Estimated by a model fitted to DFT

ML-HSE06 gives the Ge_Mo-N_S complex in 2H-MoS2 [P63/mmc] a binding energy (positive if they attract) (between neutral defects) of 0.1 eV.